Neural-network predictions for possibly hypothetical materials:

YTiAl4Ge2 (R-3m, No. 166); ML-DFT-r2SCAN; rms Fermi velocity ⟨v_F²⟩^(1/2) 6.13 ×10⁵ m/s
Sc3Ag2Si3 (Cmcm, No. 63); ML-DFT-r2SCAN; rms Fermi velocity ⟨v_F²⟩^(1/2) 3.15 ×10⁵ m/s
Co4Ir15Ge (P4/mmm, No. 123); ML-DFT-r2SCAN; rms Fermi velocity ⟨v_F²⟩^(1/2) 2.97 ×10⁵ m/s
Zr5AsSe5 (C2/m, No. 12); ML-r2SCAN+rVV10; rms Fermi velocity ⟨v_F²⟩^(1/2) 4.59 ×10⁵ m/s